Surrogate-model predictions

surrogate HSE06 run on diamond cubic Si [Fd-3m], interstitial cobalt next to a nitrogen interstitial finished: binding energy (positive if they attract) (Co_i(+1) + N_i(0) → Co_i–N_i(+1)) = 0.89 eV
ML-HSE06 run on diamond, extra Co atom between lattice sites directly beside the O_i defect finished: binding energy (positive if they attract) (between neutral defects) = 1.6 eV
ML-HSE06 run on zinc-blende GaP, empty P lattice site paired with the S-on-P substitution at nearest-neighbour distance finished: binding energy for all-neutral constituents = 1.83 eV
surrogate HSE06 run on SiC [P63mc], S migration by the vacancy mechanism, 4H, on C's site, paired with a vacancy of C, charge 0 finished: long-range migration barrier = 3.94 eV
surrogate HSE06 run on monoclinic HfO2, Te in place of one O atom beside substitutional K on the Hf sublattice finished: binding energy, neutral complex from neutral partners = 4.27 eV
ML-estimated HSE06 run on monoclinic ZrO2, single F atom replacing O directly beside the Fe interstitial finished: binding energy (positive if they attract) (Fermi level at the host's own trapped hole's level) = -0.58 eV
estimated HSE06 run on zinc-blende cadmium telluride, Zr on the Cd site adjacent to vanadium at an interstitial site finished: pairing energy (neutral defects, positive = bound) = 0.48 eV
ML-estimated HSE06 run on quartz-type GeO2, N replacing an O atom beside Cl replacing an O atom (remark: shallow levels aren't counted) finished: transition level for +2/+1 relative to the VBM = 0.74 eV
ML-HSE06 run on bixbyite In2O3 [Ia-3], one Ba atom in place of a host In atom and the Ba-on-In substitution on neighbouring sites finished: E_B (neutral) = 0.79 eV
estimated HSE06 run on β-Ga2O3 [C2/m], Mn on Ga's site next to Mo on Ga's site finished: neutral complex dissociation energy = 0.91 eV
surrogate HSE06 run on beta-Si3N4, Ca on Si's site next to La on Si's site (remark: shallow levels aren't counted) finished: transition level above valence band (-2/-3) = 2.79 eV
ML-predicted HSE06 run on cubic Sc2O3 [Ia-3], F in place of one O atom paired with substitutional N on the O sublattice (remark: shallow levels aren't counted) finished: 0/-1 level below the conduction band minimum = 0.16 eV